Rough figures, taken from calculations and perturbed at random

| crystal | system | method | Eb (positive if bound) for (C_{Si}-N_{i})^0 from C_{Si}^0 + N_{i}^0 [eV] |
|---|---|---|---|
| silicon | C_{Si}-N_{i} associate | approximate hybrid DFT (HSE06) | 1.41 |